crystalline MoZr gate on a-HfO2, interfacial oxygen 4.5 nm⁻² / ML-r2SCAN (remark: a learned potential made the glass) / W_sep (unrelaxed): 3.50 J/m²